Task: estimate the ML-r²SCAN+rVV10 result for amorphous Sn53Ga25W22 oxide (remark: a learned potential made the glass).
Answer: material density 6.28 g cm⁻³

Q: What does ML-r²SCAN+rVV10 give for Mg47Nb29Si4Sb20 glass (at.%) (remark: a learned potential made the glass)?
A: The material density is 4.64 g cm⁻³.

Task: estimate the ML-r²SCAN+rVV10 result for (Al2O3)0.316(La2O3)0.154(HfO2)0.294(ZrO2)0.235 glass (remark: a learned potential made the glass).
Answer: material density 5.72 g cm⁻³

Task: estimate the ML-r²SCAN+rVV10 result for ZrO2–TiO2–SiO2 glass (65 mol% ZrO2, 24 mol% TiO2, 11 mol% SiO2) (remark: a learned potential made the glass).
Answer: material density 4.81 g cm⁻³